Neural-network predictions for materials that may not exist (not first-principles results).

With ML-r²SCAN, we obtain for Sr2NiSi2 in Immm a shear elastic modulus of 30.7 GPa.

With ML-r²SCAN, we obtain for Fe11Ir8 in Pnma a shear elastic modulus of 94 GPa.